Surrogate-model predictions

wurtzite GaN (space group P63mc), K on Ga's site next to S on N's site / ML-estimated HSE06 (remark: shallow levels aren't counted) / E(+2/+1) - E_VBM: 0.02 eV
quartz (SiO2) (space group No. 154), Al substituting for Si adjacent to a Si vacancy defect / surrogate HSE06 (remark: shallow levels aren't counted) / E(-2/-3) - E_VBM: 5.5 eV
ZnGaInO4 (space group No. 10), Si substituting for O adjacent to Sn substituting for Zn, ordered arrangement of the alloy atoms / ML-HSE06 (remark: shallow levels aren't counted) / E(+6/+4) - E_VBM: 1.01 eV
ordered Hf0.5Zr0.5O2 (space group No. 7), Fe substituting for Zr adjacent to Zn substituting for Zr, ordered arrangement of the alloy atoms / ML-predicted HSE06 (remark: shallow levels aren't counted) / E(+2/+1) - E_VBM: 0.43 eV
zinc-blende Si0.5Ge0.5, Se substituting for Si adjacent to a Si vacancy defect, ordered arrangement of the alloy atoms / ML-HSE06 (remark: shallow levels aren't counted) / E(0/-1) - E_VBM: 0.68 eV
2H-WSe2 (space group No. 194), Nb substituting for W adjacent to Sn substituting for W / estimated HSE06 (remark: shallow levels aren't counted) / E(-1/-2) - E_VBM: 0.74 eV
monoclinic HfO2 (space group P21/c), Na on Hf's site next to W on Hf's site / estimated HSE06 (remark: shallow levels aren't counted) / E(-3/-4) - E_VBM: 5.67 eV
HfSiO4 (space group No. 141), In substituting for Hf adjacent to La substituting for Hf / estimated HSE06 (remark: shallow levels aren't counted) / E(+1/0) - E_VBM: 0.16 eV
CuAu-I ordered InGaAs2 (space group P-4m2), Ge on In's site next to interstitial H, an ordered alloy / surrogate HSE06 (remark: shallow levels aren't counted) / E(+2/0) - E_VBM: 0.43 eV
3C-SiC (space group F-43m), B on C's site next to I on C's site / ML-HSE06 (remark: shallow levels aren't counted) / E(+2/+1) - E_VBM: 1.85 eV
C (space group Fd-3m), Cl on C's site next to O on C's site / ML-HSE06 (remark: shallow levels aren't counted) / E(+1/0) - E_VBM: 3.56 eV
GaAs, Ga on the As site adjacent to P substituting for As / ML-HSE06 (remark: shallow levels aren't counted) / E(-1/-2) - E_VBM: 0.78 eV